Estimated by a model fitted to DFT

Task: estimate the ML-estimated r2SCAN result for lutetium hopping via vacancies in GeO2 (P42/mnm) (rutile, on Ge's site, paired with a vacancy of Ge, charge -5).
Answer: rate-limiting migration barrier 2.71 eV

Q: What does surrogate r2SCAN give for Hf in interstitial configuration, q = +4 in rhombohedral LaAlO3?
A: The energy barrier for diffusion (excluding formation) is 2.97 eV.

Task: estimate the ML-predicted r2SCAN result for interstitial Ge atoms with charge +4 in GaP (F-43m) (zinc-blende).
Answer: migration energy 1.93 eV

Q: What does estimated r2SCAN give for F substituting Si and migrating via a Si vacancy carrying total charge -1 in SiC (4H)?
A: The energy barrier for diffusion (excluding formation) is 5.12 eV.

Q: What does ML-predicted r2SCAN give for manganese hopping via vacancies in BAs (F-43m) (zinc-blende, on B's site, paired with a vacancy of B, charge +2)?
A: The activation energy for migration is 3.85 eV.

Q: What does surrogate r2SCAN give for interstitial Ta atoms in charge state +2 in θ-Al2O3?
A: The energy barrier for diffusion (excluding formation) is 1.48 eV.

Q: What does ML-estimated HSE06 give for Pd migration by the interstitial mechanism in ZnS (F-43m) (zinc-blende, charge +2)?
A: The migration enthalpy is 0.72 eV.

Task: estimate the ML-estimated HSE06 result for S_O with a neighbouring V_O with charge 0 in Sc2O3 (Ia-3) (bixbyite).
Answer: migration barrier 3.13 eV